# Machine-learning estimates for known or invented materials

Calculations on C14H20CoFFeOSn (P-1, No. 2) with ML-r2SCAN+rVV10 shifted to the HSE06 gap yield a refractive index at long wavelengths of 1.77.

Calculations on Hf1 La2 O9 Y4 (P6_3/mmc, No. 194) with ML-r2SCAN+U shifted to the HSE06 gap yield a refractive index at long wavelengths of 2.50.

Calculations on Ga6 S15 Sr5 Zn1 (Ama2, No. 40) with ML-r2SCAN shifted to the HSE06 gap yield a refractive index at long wavelengths of 2.19.

With ML-r2SCAN shifted to the HSE06 gap, we obtain for Ge3 K3 O9 Y1 (Pmn2_1, No. 31) a refractive index at long wavelengths of 1.65.

Calculations on Cu1 Er2 O14 Se2 Te2 (P-1, No. 2) with ML-r2SCAN shifted to the HSE06 gap yield a refractive index at long wavelengths of 1.83.

With ML-r2SCAN shifted to the HSE06 gap, we obtain for O9 Sb1 Tb1 W2 (P31m, No. 157) a refractive index at long wavelengths of 1.97.

With ML-r2SCAN shifted to the HSE06 gap+SOC, we obtain for LiCaBrCl2 (Pmn21) a refractive index at long wavelengths of 1.69.

Calculations on Rb2AgP (Cmcm) with ML-r2SCAN+rVV10 shifted to the HSE06 gap yield a refractive index at long wavelengths of 2.49.

Calculations on Ca1 Cl14 Mg1 Pb1 Sr4 (R-3m, No. 166) with ML-r2SCAN+rVV10 shifted to the HSE06 gap yield a refractive index at long wavelengths of 1.75.

Calculations on Ag(SO4)P (C2/c) with ML-r2SCAN+U shifted to the HSE06 gap yield a refractive index at long wavelengths of 1.73.

With ML-r2SCAN+rVV10 shifted to the HSE06 gap, we obtain for K2CaThSe4 (P2/m) a refractive index at long wavelengths of 2.22.

With ML-r2SCAN shifted to the HSE06 gap+SOC, we obtain for ordered Rb0.8K0.2F (I4, No. 79) a refractive index at long wavelengths of 1.422.

Calculations on Hf1 Po1 Si3 Te16 (P-1, No. 2) with ML-r2SCAN+rVV10 shifted to the HSE06 gap yield a refractive index at long wavelengths of 3.81.

With ML-r2SCAN shifted to the HSE06 gap, we obtain for Br1 Co2 Li5 S4 (I4mm, No. 107) a refractive index at long wavelengths of 2.07.

With ML-r2SCAN shifted to the HSE06 gap, we obtain for Ba1 Mn1 O8 Si2 Sr2 (P-3m1, No. 164) a refractive index at long wavelengths of 1.78.

With ML-r2SCAN shifted to the HSE06 gap, we obtain for B4 Ba2 O11 Y2 (C2/c, No. 15) a refractive index at long wavelengths of 1.75.

Calculations on Po1 Se16 Si1 Sn3 Te3 (P-1, No. 2) with ML-r2SCAN+rVV10 shifted to the HSE06 gap yield a refractive index at long wavelengths of 3.29.

With ML-r2SCAN shifted to the HSE06 gap, we obtain for Br1 Co2 Na5 Te4 (I4mm, No. 107) a refractive index at long wavelengths of 2.30.

With ML-r2SCAN shifted to the HSE06 gap, we obtain for Ge1 K2 O12 Te3 (C2/m, No. 12) a refractive index at long wavelengths of 1.82.

Calculations on Cu1 S2 Y1 (P2_1/c, No. 14) with ML-r2SCAN shifted to the HSE06 gap yield a refractive index at long wavelengths of 2.75.

With ML-r2SCAN+rVV10 shifted to the HSE06 gap, we obtain for C4H18CaCl2O8 (C2/c, No. 15) a refractive index at long wavelengths of 1.552.

With ML-r2SCAN+rVV10 shifted to the HSE06 gap, we obtain for C10H10F2O4 (P2_1/c, No. 14) a refractive index at long wavelengths of 1.66.

Calculations on GdC4ONH7Br (C2/m) with ML-r2SCAN+rVV10 shifted to the HSE06 gap yield a refractive index at long wavelengths of 1.72.

Calculations on NaGaSnS4 (I-4) with ML-r2SCAN shifted to the HSE06 gap yield a refractive index at long wavelengths of 2.15.